In place of calculations or measurements, all entries below give a machine-learned model's estimate of what the named method would yield. Some random noise has been added.

For a system consisting of an interstitial F atom in the interfacial region of TiSi/SiGe(110) (remark: an idealized interface), the ML-predicted r2SCAN interfacial segregation energy is -1.38 eV.
In ML-predicted HSE06, the interstitial binding energy (relative to the existing neutral cluster and a distant neutral interstitial, positive if bound) associated with silicon containing a single Nb interstitial attached to the vacancy-dopant cluster SbV is 2.7 eV.
Evaluating the association energy (energy released on pairing, with all species neutral) for the nearest-neighbour pair of an interstitial Ni atom and substitutional Bi on the O site in Al2O3 (R-3c) with ML-predicted HSE06 gives 5.2 eV.
Our ML-predicted r2SCAN+rVV10 estimate of the relaxed work of separation (cost per unit area of detaching the film, with the impurity on the more favourable face) for the Bi(0001)/tugarinovite-type MoO2(-101) junction incorporating 4.4 atoms of F per square nanometre (remark: this method has passed no lab check, and failed one on pairs that react) is about 0.5 J/m2.
The ML-predicted r2SCAN result for the segregation energy (minimum dopant energy over interface sites minus its energy within the semiconductor) of the Zr_i defect at the interface that Si(110) forms with Ca (remark: an idealized interface) is -0.8 eV.
ML-predicted HSE06 | one Co atom in place of a host Hf atom in the first coordination shell of the C_O substitutional defect in HfO2 (P21/c) | binding energy (energy released when two neutral defects form a neutral pair) | 2.93 eV
At the ML-predicted r2SCAN+rVV10 level, the separation energy per unit area (after relaxation, impurity kept on the side that minimizes the energy) for a film of Ag(111) on VSi2(11-21) (C40 structure) with 9.5 atoms/nm² of Mg at the interface (remark: this method has passed no lab check, and failed one on pairs that react) is 2.20 J/m2.
With exchange and correlation described by ML-predicted r2SCAN, the work of adhesion (energy per area to part the interface into relaxed surfaces, leaving the impurity where the energy is lower) for lithiophosphate-type Li3PO4(110) coated with Co(0001), with F at an areal density of 7.8 nm^-2 at the boundary (remark: not checked against measurements) is 0.6 J/m2.
